compound & symmetry & theory & result \\
\hline
Y$_{3}$Hf$_{2}$In$_{4}$Ge$_{3}$ & P4/m, #83 & ML-r²SCAN & crystal density 8.00 g cm⁻³ \\
C$_{24}$Mg$_{10}$Cr$_{2}$F$_{4}$O$_{10}$Ni$_{2}$ & P$\bar{1}$, #2 & ML-r²SCAN with spin–orbit coupling & spin-splitting coefficient α$_{CB}$ 0.0000 eV Å \\